Estimates for ideal, clean interfaces

Crystal & Method & Remark & Result \\
\hline
Nb(110) in contact with MoN(10$\bar{1}$0) & ML-r²SCAN+rVV10 & this method has passed no lab check, and failed one on pairs that react & reversible work per unit area to separate the interface into two free surfaces 4.16 J/m^2 \\
I4/mcm Ta2B(101) on Pm-3m TmIn3(110) & ML-r²SCAN+rVV10 & - & work per unit area to separate the interface into two free surfaces 3.08 J/m^2 \\
Rh(111) in contact with Ta-terminated Ta$_{2}$AlC(0001) & ML-r²SCAN+rVV10 & this method has passed no lab check, and failed one on pairs that react & reversible work per unit area to separate the interface into two free surfaces 6.19 J/m^2 \\
rhombohedral Ga$_{3}$PO$_{7}$(11$\bar{2}$0) grown on cubic GaP(110) & ML-r²SCAN+rVV10 & - & work per unit area to separate the interface into two free surfaces 1.74 J/m^2 \\